Task: estimate the ML-r2SCAN+rVV10 result for InAuBr₆ (P1̄).
Answer: m_h 2.64 m_0

Task: estimate the ML-r2SCAN+rVV10 result for InSiAs (Imm2).
Answer: m_h 0.33 m_0

Task: estimate the ML-r2SCAN+U result for NdMo3(BO3)4 (R32).
Answer: m_h 8.1 m_0

Q: What does ML-r2SCAN+rVV10 give for C₆H₁₂F₂O₃ (P1̄)?
A: The m_h is 11.7 m_0.

Q: What does ML-r2SCAN+U give for Li₄Mn₃Ti₂O₁₀ (Cc)?
A: The m_h is 7.5 m_0.

Q: What does ML-r2SCAN+U give for Rb₃TiMoCl₄F₆ (C2)?
A: The m_h is 14.5 m_0.

Task: estimate the ML-DFT-r2SCAN result for RaPb(BO₃)₂ (R3̄).
Answer: m_h 3.13 m_0

Q: What does ML-DFT-r2SCAN give for TlTi₂(AsO₄)₃ (R3̄c)?
A: The m_h is 3.3 m_0.

Q: What does ML-r2SCAN+rVV10 give for NaCaScCl₆ (P3̄1c)?
A: The m_h is 3.4 m_0.

Task: estimate the ML-r2SCAN+rVV10 result for YAlTe3 (I-4m2).
Answer: m_h 0.57 m_0

Q: What does ML-DFT-r2SCAN give for Ba₆AsP₂N (P2₁/c)?
A: The m_h is 1.84 m_0.

Q: What does ML-DFT-r2SCAN give for Li₅AsSe₄F₂ (Amm2)?
A: The m_h is 1.01 m_0.

Task: estimate the ML-r2SCAN+U+rVV10 result for CaMnTc₂O₆ (P4₂/nmc).
Answer: m_h 2.94 m_0

Task: estimate the ML-r2SCAN+rVV10 result for C₈H₆FNO (P2₁).
Answer: m_h 7.3 m_0

Task: estimate the ML-r2SCAN+U+rVV10 result for C₁₀H₂₆Cu₃N₄O₂₀P₄ (P1̄).
Answer: m_h 14.6 m_0

Q: What does ML-DFT-r2SCAN give for Ra₄ScNb₂AlO₁₂ (P2₁)?
A: The m_h is 3.6 m_0.

Task: estimate the ML-r2SCAN+U+rVV10 result for Rb3TiFe3Br12Cl3 (Pc).
Answer: m_h 7.5 m_0

Task: estimate the ML-DFT-r2SCAN result for MgAlScS₄ (P1̄).
Answer: m_h 1.17 m_0

Q: What does ML-r2SCAN+U give for NaCrGe₂O₆ pyroxene?
A: The m_h is 7.8 m_0.

Q: What does ML-DFT-r2SCAN give for CaAu₂F₈ (I422)?
A: The m_h is 4.9 m_0.

Q: What does ML-r2SCAN+rVV10 give for C₁₃H₂₃BN₂ (P2₁)?
A: The m_h is 9.5 m_0.

Task: estimate the ML-DFT-r2SCAN result for Ca₄Sb₂O₉ (P3̄c1).
Answer: m_h 7.6 m_0

Task: estimate the ML-DFT-r2SCAN result for Mg2AlBO4F2 (C2/m).
Answer: m_h 4.9 m_0

Q: What does ML-DFT-r2SCAN give for ordered K₄Rb₁.₅Na₀.₅Zn₂O₅ (P2₁/c)?
A: The m_h is 21.5 m_0.